Calculated results with some random noise added

1. θ-aluminum(III) oxide (C2/m), migration of the cobalt interstitial, q=0, unpaired electrons: 1: approximate DFT-HSE06 migration barrier (along [0 1 0]) 0.04 eV
2. monoclinic HfO2 (P21/c), Zr on Hf's site next to interstitial F: approximate DFT-HSE06 (remark: Zr_Hf–F_i(+1) can rearrange into a lower defect; the host may rearrange around Zr_Hf–F_i(0); Zr_Hf–F_i can rearrange into a lower defect) transition level above valence band (+1/0) 0.84 eV
3. gallium monophosphide, nearest-neighbor Si_Ga–Si_Ga pair: approximate DFT-HSE06 binding energy (positive if they attract) (between neutral defects) -0.01 eV
4. monoclinic ordered Hf0.5Zr0.5O2 (Pc), nearest-neighbor Si_Hf–N_O pair, an ordered alloy: approximate DFT-HSE06 (remark: N_O–Si_Hf(+7) may not be converged; N_O–Si_Hf(+5) has rearranged away from the named sites; N_O–Si_Hf(+5) may not be converged) transition level above valence band (+7/+5) 0.99 eV
5. gallium mononitride, nearest-neighbor O_N–Fe_Ga pair: approximate DFT-HSE06 binding energy (positive if they attract) (between neutral defects) 1.06 eV
6. 4H-carborundum, nearest-neighbor Si_C–S_C pair: approximate DFT-HSE06 binding energy (positive if they attract) (between neutral defects) -0.07 eV
7. germanium, nearest-neighbor Ga_Ge–B_Ge pair: approximate DFT-HSE06 binding energy (positive if they attract) (between neutral defects) -0.12 eV
8. zinc-blende SiGe (F-43m), B on Ge's site next to C on Si's site, an ordered alloy: approximate DFT-HSE06 (remark: B_Ge–C_Si(-1) can rearrange into a lower defect; C_Si(0) can rearrange into a lower defect) binding energy (positive if they attract) (Fermi level at mid-gap) -0.17 eV